Estimates from a network trained on simulations for possibly hypothetical materials (not simulated directly).

When Fe₃W on a ZrO₂ substrate is calculated with ML-r2SCAN (remark: a learned potential made the glass), the unrelaxed work of separation is 2.6 J/m². We ran ML-r2SCAN on Rh₃Y on a SiO₂ substrate (remark: a learned potential made the glass) and found that its unrelaxed work of separation is 1.6 J/m². When crystalline RuAuC₂ on an Al₂O₃ substrate is calculated with ML-r2SCAN (remark: a learned potential made the glass), the unrelaxed work of separation is 1.2 J/m². When GaV on a ZrO₂ substrate is calculated with ML-r2SCAN (remark: a learned potential made the glass), the unrelaxed work of separation is 1.1 J/m². We ran ML-r2SCAN on largely disordered MgV on a ZrO₂ substrate (remark: a learned potential made the glass) and found that its unrelaxed work of separation is 3.0 J/m². We ran ML-r2SCAN on crystalline W₃YC₄ on a HfO₂ substrate (remark: a learned potential made the glass) and found that its unrelaxed work of separation is 2.2 J/m². We ran ML-r2SCAN on crystalline Mo₃IrN₄ on a HfSiO₄ substrate, with 2 interfacial O atoms per nm² (remark: a learned potential made the glass) and found that its unrelaxed work of separation is 1.8 J/m². We ran ML-r2SCAN on crystalline Ru3Sc on amorphous Al2O3 (remark: a learned potential made the glass) and found that its unrelaxed work of separation is 3.4 J/m².